Estimated by a model fitted to DFT

Formula & Method & Remark & Result \\
\hline
hexagonal Zr(10$\bar{1}$1) on a tetragonal AlInAs$_{2}$(100) [zincblende (110)] substrate & estimated r2SCAN+rVV10 & this method failed a lab check: work of separation & work of separation (WoS) 2.5 J/m^2 \\
orthorhombic CuTe(001) on a monoclinic Nb$_{2}$O$_{5}$(001) substrate & estimated r2SCAN+rVV10 & this method failed a lab check: work of separation & work of separation (WoS) 0.3 J/m^2 \\
Fm-3m Ag(110) on P-3m1 Ag2F(10-10) & estimated r2SCAN+rVV10 & - & work of separation (WoS) 1.6 J/m^2 \\
cubic PbSe(111) on a trigonal CaI$_{2}$(0001) substrate & estimated r2SCAN+rVV10 & - & work of separation (WoS) 0.2 J/m^2 \\
Zn(0001)/AlF$_{3}$(10$\bar{1}$0) interface & estimated r2SCAN+rVV10 & this method failed a lab check: a work of adhesion's change between two substrates & interfacial cleavage energy 0.2 J/m^2 \\
Chevrel-phase Mo$_{3}$Te$_{4}$(10$\bar{1}$1) on a palmierite-type Ba$_{3}$V$_{2}$O$_{8}$(0001) substrate & estimated r2SCAN+rVV10 & this method failed a lab check: work of separation & work of separation (WoS) 0.4 J/m^2 \\
P-31m Ta2N(10-10) on Fdd2 PtF4(010) & estimated r2SCAN+rVV10 & this method failed a lab check: work of separation & work of separation (WoS) 5.7 J/m^2 \\
C2/m Ni3Sn4(100) on P63/mmc Ti2AlC(0001) & estimated r2SCAN+rVV10 & - & work of separation (WoS) 3.8 J/m^2 \\
cubic HfN(100) on a body-centered cubic Mo(110) substrate & estimated r2SCAN+rVV10 & - & work of separation (WoS) 3.7 J/m^2 \\
P-3m1 Co2AlSi2(01-11) on F-43m HoNiSb(110) & estimated r2SCAN+rVV10 & this method failed a lab check: work of separation & work of separation (WoS) 2.2 J/m^2 \\
cubic ScSb(100) on a cubic CoSi(100) substrate & estimated r2SCAN+rVV10 & - & work of separation (WoS) 1.7 J/m^2 \\
Sn(100)/TiC(001) interface & estimated r2SCAN+rVV10 & this method has passed no lab check, and failed one on pairs that react & interfacial cleavage energy 1.2 J/m^2 \\
orthorhombic NiGe(011) on an orthorhombic CrB(111) substrate & estimated r2SCAN+rVV10 & - & work of separation (WoS) 2.9 J/m^2 \\
monoclinic TaSe$_{3}$(10$\bar{1}$) on an orthorhombic PtSi(100) substrate & estimated r2SCAN+rVV10 & - & work of separation (WoS) 0.7 J/m^2 \\
cubic LaCd(111) on an orthorhombic K$_{2}$PtS$_{2}$(001) substrate & estimated r2SCAN+rVV10 & this method failed a lab check: work of separation & work of separation (WoS) 0.9 J/m^2 \\
tetragonal TaP(001) on an antifluorite Na$_{2}$O(111) substrate & estimated r2SCAN+rVV10 & this method failed a lab check: work of separation & work of separation (WoS) 1.7 J/m^2 \\
cubic Laves phase LuIr$_{2}$(111) on a monoclinic Nb$_{2}$Se(100) substrate & estimated r2SCAN+rVV10 & - & work of separation (WoS) 3.1 J/m^2 \\
cubic LaB$_{6}$(111) on a γ-Mg$_{2}$GeO$_{4}$(111) substrate & estimated r2SCAN+rVV10 & this method failed a lab check: work of separation & work of separation (WoS) 1.9 J/m^2 \\
hexagonal MoN(10$\bar{1}$0) on an orthorhombic CaSnO$_{3}$(010) substrate & estimated r2SCAN+rVV10 & this method failed a lab check: work of separation & work of separation (WoS) 3 J/m^2 \\
cubic AlAs(100) on a cubic RuS$_{2}$(100) substrate & estimated r2SCAN+rVV10 & - & work of separation (WoS) 1.7 J/m^2 \\
cubic ZnTe(110) on a tetragonal MgH$_{2}$(100) substrate & estimated r2SCAN+rVV10 & - & work of separation (WoS) 0.6 J/m^2 \\
hexagonal YSF(0001) on a tetragonal K$_{2}$PdCl$_{4}$(100) substrate & estimated r2SCAN+rVV10 & - & work of separation (WoS) 0.6 J/m^2 \\
Mg(0001)/MgAl$_{2}$O$_{4}$(001) interface & estimated r2SCAN+rVV10 & this method failed a lab check: a work of adhesion's change between two substrates & interfacial cleavage energy 0.4 J/m^2 \\
Pnma SrNbO3(010) on Pm-3m PrMg(100) & estimated r2SCAN+rVV10 & - & work of separation (WoS) 2.9 J/m^2 \\